the Ga0.3125Al0.6875Sb–InSb0.25As0.75 heterointerface, (110) orientation, at the in-plane lattice constant of GaSb was studied in ML-HSE06 + spin-orbit coupling (remark: this method failed a lab check), where its conduction band lineup (InAs0.75Sb0.25 measured from Al0.6875Ga0.3125Sb) equals -1.28 eV.
Within ML-HSE06 + spin-orbit coupling, the AlP0.1875As0.8125–aluminum arsenide heterointerface, (110) orientation, at the in-plane lattice constant of InP (remark: this method failed a lab check) is found to have a conduction band lineup (AlAs measured from AlAs0.8125P0.1875) of 0.13 eV.
In0.0625Ga0.9375As/In0.0625Al0.9375As on GaP(001) was studied in ML-HSE06 + spin-orbit coupling (remark: this method failed a lab check), where its conduction band lineup (In0.0625Al0.9375As measured from In0.0625Ga0.9375As) equals -0.34 eV.
Within ML-HSE06 + spin-orbit coupling, ZnO/In0.0625Al0.6875Ga0.25N on GaN(10−10) (remark: this method failed a lab check) is found to have a conduction band lineup (In0.0625Al0.6875Ga0.25N measured from ZnO) of 0.88 eV.
the Mg0.5Cd0.5Te–cadmium telluride heterointerface, (110) orientation, at the in-plane lattice constant of InSb was studied in ML-HSE06 + spin-orbit coupling (remark: this method failed a lab check), where its conduction band lineup (CdTe measured from Cd0.5Mg0.5Te) equals -0.42 eV.
the In0.1875Al0.125Ga0.6875As–gallium phosphide heterointerface, (001) orientation, at the in-plane lattice constant of GaAs was studied in ML-HSE06 + spin-orbit coupling (remark: this method failed a lab check), where its conduction band lineup (GaP measured from In0.1875Al0.125Ga0.6875As) equals 0.08 eV.
the zinc selenide–Zn0.5Hg0.5Se heterointerface, (001) orientation, at the in-plane lattice constant of GaAs was studied in ML-HSE06 + spin-orbit coupling (remark: this method failed a lab check), where its conduction band lineup (Hg0.5Zn0.5Se measured from ZnSe) equals -1.15 eV.
Within ML-HSE06 + spin-orbit coupling, the GaSb0.3125As0.6875–GaP0.5As0.5 heterointerface, (001) orientation, at the in-plane lattice constant of GaAs (remark: this method failed a lab check) is found to have a conduction band lineup (GaAs0.5P0.5 measured from GaAs0.6875Sb0.3125) of 0.21 eV.
Within ML-HSE06 + spin-orbit coupling, the Ga0.3125Al0.6875Sb–In0.5625Al0.4375As0.5625Sb0.4375 heterointerface, (001) orientation, at the in-plane lattice constant of GaSb (remark: this method failed a lab check) is found to have a conduction band lineup (In0.5625Al0.4375As0.5625Sb0.4375 measured from Al0.6875Ga0.3125Sb) of -0.65 eV.
Within ML-HSE06 + spin-orbit coupling, Si0.125Ge0.8125Sn0.0625/In0.125Al0.3125Ga0.5625As0.5625P0.4375 on Si0.5Ge0.5(001) (remark: this method failed a lab check) is found to have a conduction band lineup (In0.125Al0.3125Ga0.5625As0.5625P0.4375 measured from Si0.125Ge0.8125Sn0.0625) of 0.16 eV.
Within ML-HSE06 + spin-orbit coupling, the Ga0.6875In0.3125As–AlSb0.25As0.75 heterointerface, (001) orientation, at the in-plane lattice constant of In0.75Ga0.25As (remark: this method failed a lab check) is found to have a conduction band lineup (AlAs0.75Sb0.25 measured from In0.3125Ga0.6875As) of 0.73 eV.
Within ML-HSE06 + spin-orbit coupling, Al0.0625Ga0.9375Sb/AlAs0.5Sb0.5 on ZnS0.3125Te0.6875(110) (remark: this method failed a lab check) is found to have a conduction band lineup (AlAs0.5Sb0.5 measured from Al0.0625Ga0.9375Sb) of 0.06 eV.
the aluminum arsenide–Ga0.125In0.875As heterointerface, (001) orientation, at the in-plane lattice constant of InP was studied in ML-HSE06 + spin-orbit coupling (remark: this method failed a lab check), where its conduction band lineup (In0.875Ga0.125As measured from AlAs) equals -0.78 eV.
Within ML-HSE06 + spin-orbit coupling, the Ga0.8125In0.1875Sb–CdTe0.1875Se0.8125 heterointerface, (001) orientation, at the in-plane lattice constant of InP (remark: this method failed a lab check) is found to have a conduction band lineup (CdSe0.8125Te0.1875 measured from In0.1875Ga0.8125Sb) of -0.68 eV.
Within ML-HSE06 + spin-orbit coupling, the Ga0.6875In0.3125Sb–In0.25Al0.75As0.25Sb0.75 heterointerface, (001) orientation, at the in-plane lattice constant of GaSb (remark: this method failed a lab check) is found to have a conduction band lineup (In0.25Al0.75As0.25Sb0.75 measured from In0.3125Ga0.6875Sb) of 0.54 eV.
the In0.125Al0.5Ga0.375As–GaP0.0625As0.9375 heterointerface, (001) orientation, at the in-plane lattice constant of GaP was studied in ML-HSE06 + spin-orbit coupling (remark: this method failed a lab check), where its conduction band lineup (GaAs0.9375P0.0625 measured from In0.125Al0.5Ga0.375As) equals 0.19 eV.